formula	space group	system	method	remark	(0/-1) charge transition level above the VBM [eV]
KTaOI4	C2	K on I's site	ML-hybrid DFT (HSE06)	further charges may be stable	1.7
KLi2FeO3	Cmcm	Ge dopant on a Fe site	ML-PBE0	further charges may be stable	4.0
ScOF	R-3m	O on the F site	ML-DD-RSH-CAM	further charges may be stable	2.6
Mg3BN3	P4/mmm	vacant Mg site	ML-hybrid DFT (HSE06)	further charges may be stable	0.2
MgCdGe2As4	I-4	C dopant on an As site	ML-hybrid DFT (HSE06)	further charges may be stable	0.0
Sr6FeAl(BO3)6	R-3	vacant B site	ML-r²SCAN with HSE06 band edges	further charges may be stable	2.1
CuCdAlTe3	Cm	B dopant on an Al site	ML-hybrid DFT (HSE06)	further charges may be stable	1.2
BaBiO2Cl	Cmcm	Ba on the Bi site	ML-hybrid DFT (HSE06)	further charges may be stable	0.9
Al2O3	C2/m	C dopant on an O site	ML-hybrid DFT (HSE06)	further charges may be stable	3.8
SrSc4O7	C2/c	O self-interstitial	ML-r²SCAN with HSE06 band edges	further charges may be stable	2.1
CaBi2SiO6	P21/c	Bi vacancy	ML-hybrid DFT (HSE06)	further charges may be stable	0.9
monoclinic double perovskite Sr2CaMoO6	-	Co dopant on a Mo site	ML-hybrid DFT (HSE06)	further charges may be stable	1.0
HfSe2	P-3m1	Sc dopant on a Hf site	ML-hybrid DFT (HSE06)	further charges may be stable	0.0
BaCaO2	Pnma	K dopant on a Ba site	ML-r²SCAN with HSE06 band edges	further charges may be stable	0.7
Ag2MgSnS4	I-4	Ni dopant on a Sn site	ML-DD-RSH-CAM	further charges may be stable	0.7
TiO2	P3121	Tb dopant on a Ti site	ML-r²SCAN with HSE06 band edges	further charges may be stable; 4f levels left out	1.7
Al4SnO4	Cmc21	O on Sn's site	ML-hybrid DFT (HSE06)	further charges may be stable	2.3
GaSe	P63/mmc	N dopant on a Se site	ML-hybrid DFT (HSE06)	further charges may be stable	0.2
MgSiAs2	I-42d	Al on Si's site	ML-r²SCAN with HSE06 band edges	further charges may be stable	0.1
Ti3Ge7O20	Cmmm	Sb dopant on a Ge site	ML-r²SCAN with HSE06 band edges	further charges may be stable	3.6
KPaAs2	R-3m	Pa vacancy	ML-hybrid DFT (HSE06)	further charges may be stable	0.9
BaIn2O4	P21/m	Ni on In's site	ML-r²SCAN with HSE06 band edges	further charges may be stable	2.1
AgZn2GaSe4	I-42m	Ag on Zn's site	ML-r²SCAN with HSE06 band edges	further charges may be stable	0.4
LiAgZrSe3	P21/m	vacant Li site	ML-r²SCAN+rVV10 with HSE06 band edges	further charges may be stable	0.0
La3SbS6	Cmc21	Se dopant on a Sb site	ML-r²SCAN+rVV10 with HSE06 band edges	further charges may be stable	0.8
LiMg2Sc2AsS4	C2/m	Sc vacancy	ML-hybrid DFT (HSE06)	further charges may be stable	0.2
LiZnN	P21/c	interstitial N	ML-r²SCAN with HSE06 band edges	further charges may be stable	1.6
cubic BSb	-	vacant B site	ML-hybrid DFT (HSE06)	further charges may be stable	0.4
Be2Si2As3P	C2/c	Al dopant on a Si site	ML-r²SCAN with HSE06 band edges	further charges may be stable	0.0
MgTe	F-43m	Sn dopant on a Te site	ML-DD-RSH-CAM	further charges may be stable	2.4
Ag2GeO3	P212121	C on O's site	ML-DD-RSH-CAM	further charges may be stable	1.8
Y2Be2Ag4Sn2Se11	P-1	Sn on the Se site	ML-hybrid DFT (HSE06)	further charges may be stable	1.2